Predictions of a model fitted to DFT for known or invented materials (not calculations).

Formula	Space group	Theory	Energy of formation [eV per atom]
Bi₃RuNd	Pbcm	ML-r2SCAN+rVV10	-0.40